Neither calculated nor measured, every value below is a machine-learned model's estimate of what the named method would find. Some random noise has been added.

With exchange and correlation described by estimated r2SCAN, the interface segregation energy (lowest-energy interface site minus semiconductor bulk site) for interstitial Cl located at the SiGe(110)/Mo boundary (remark: an idealized interface) is -2.7 eV.
As for the N–Nb complex (N(As)–Nb(i)) in gallium(III) arsenide, the binding energy (positive if they attract) (between neutral defects) with estimated HSE06 comes out at about 1.31 eV.
Using estimated r2SCAN, we find that the bulk-to-interface transfer energy (dopant energy at the best interface site minus that in the semiconductor) for the ZrRh3/Si(100) interface with an extra Sc atom between lattice sites (remark: an idealized interface) is -3.2 eV.
Question: For the As(Mg)–Pd(i) complex in MgO, what is the pairing energy (positive = bound) for neutral pair from neutral constituents in estimated HSE06? Answer: about 2.85 eV.
In the estimated r2SCAN description of Se on a host lattice site at the junction of CoSi and Si(111) (remark: an idealized interface), the bulk-to-interface segregation energy is -1.6 eV.
The estimated r2SCAN data give the relaxed separation energy per unit area for an interface holding an amount of H equivalent to 3/4 ML between Ru(0001) and BaO-terminated BaZrO3(001) (cubic perovskite structure) (remark: not checked against measurements) as 0.5 J m⁻².
The estimated HSE06 prediction for the interstitial-to-cluster binding energy of one Ti atom in an interstitial position bound to the dopant-decorated vacancy BV in diamond cubic Si (remark: all defects neutral) is about 4.03 eV.
Modelling interstitial N next to interstitial Na in diamond-cubic Ge (Fd-3m) with estimated HSE06, one finds that the binding energy (positive if they attract) (between neutral defects) is 1.3 eV.
Estimated r²SCAN+rVV10 work of separation (relaxed separated slabs minus the joined interface, per unit area, with the impurity on its preferred side) for an overlayer of W(110) on Ta2B(101) (CuAl2 structure) with an amount of H equivalent to 3/4 ML at the buried interface (remark: this method has passed no lab check, and failed one on pairs that react): 3.7 J m⁻².
Estimated HSE06 pair binding energy (neutral pair from neutral constituents, positive if bound) for the Ni(W)–Bi(S) center in tungstenite (tungsten(IV) sulfide) (P6₃/mmc): 1.5 eV.
Here the work of separation (relaxed separated slabs minus the joined interface, per unit area, with the impurity on its preferred side) for the TiN(001)-on-Ti-terminated TiB2(0001) (aluminium diboride structure) interface carrying 0.09 ML of H (remark: this method has passed no lab check, and failed one on pairs that react) is given by estimated r²SCAN+rVV10 as 2.9 J m⁻².
Note that the estimated HSE06 binding energy Eb (> 0 is attractive) for neutral defects for a complex of Ge-site Sn and Cr at an interstitial site in zinc-blende Si0.5Ge0.5 (atomically ordered alloy) is 0.33 eV.
Based on estimated HSE06, the binding energy E_b (neutral defects, energy cost of separating the pair) for a defect pair of a zirconium substitutional and an interstitial chromium atom in cubic C (Fd-3m) is estimated at about 3.2 eV.
The estimated HSE06 prediction for the binding energy of the complex for neutral pair from neutral constituents (energy cost of separating the pair) of Au at an interstitial site adjacent to a Bi dopant on a Ge site in zinc blende Si0.5Ge0.5 (an ordered alloy) is 0.63 eV.
With estimated HSE06, the trap binding energy (last interstitial only, all species neutral, positive if trapped) for the H_i defect added to the dopant-decorated vacancy Zn2V in silicon (Si) is 2.3 eV.
Result for Ta(110) on TiAl-terminated Ti3AlN(001) (antiperovskite structure) with 7.4 atoms/nm² of Cr between them (remark: this method has passed no lab check, and failed one on pairs that react), estimated r²SCAN+rVV10 level, interfacial work of separation (both surfaces relaxed, impurity retained by the one that binds it more strongly): 4.2 J m⁻².
